| Formula | Symmetry | Case | Theory | Remark | Result |
|---|---|---|---|---|---|
| Cd2P2O7·2H2O | P-1 | Sn_Cd center | ML-DD-RSH-CAM | further charges may be stable | charge-state transition level (-1/0) referenced to the VBM 7.0 eV |
| Y3ONSe2 | C2/m | I on Se's site, in the growth that favours it most | ML-r2SCAN with HSE06 band edges | further charges may be stable | E_form (E_F at midgap) -0.1 eV |